Predictions of a model fitted to DFT for possibly hypothetical materials (not first-principles results).

Within ML-r2SCAN+rVV10, a Cu3Au(100) (Pm-3m)/Ag2ZnSiS4(010) (Pc) stack (remark: this method failed a lab check) is found to have an ideal work of separation of 1.40 J m⁻².
Within ML-r2SCAN+rVV10, a TiAl3(001) (I4/mmm)/ScAl3(100) (Pm-3m) stack, fit 2 (remark: this method failed a lab check) is found to have an ideal work of separation of 3.19 J m⁻².
Within ML-r2SCAN+rVV10, a ScRh3(100) (Pm-3m)/Bi2Se3(0001) (R-3m) stack (remark: this method failed a lab check) is found to have an ideal work of separation of 2.34 J m⁻².
a KMgH3(110) (Pm-3m)/ZnSe(110) (F-43m) stack was studied in ML-r2SCAN+rVV10 (remark: this method failed a lab check), where its ideal work of separation equals 1.03 J m⁻².
a Cu2CdGeSe4(103) (I-42m)/PbS(100) (Fm-3m) stack was studied in ML-r2SCAN+rVV10 (remark: this method failed a lab check), where its ideal work of separation equals 0.51 J m⁻².
a LuRh2(111) (Fd-3m)/Cs2P3(001) (Fmmm) stack was studied in ML-r2SCAN+rVV10 (remark: this method failed a lab check), where its ideal work of separation equals 0.95 J m⁻².
Within ML-r2SCAN+rVV10, a C(110) (Fd-3m)/Fe2B(101) (I4/mcm) stack (remark: this method failed a lab check) is found to have an ideal work of separation of 4.35 J m⁻².
Within ML-r2SCAN+rVV10, Fm-3m Rh(100) on Fm-3m ZrN(100) (remark: this method failed a lab check) is found to have an ideal work of separation of 3.72 J m⁻².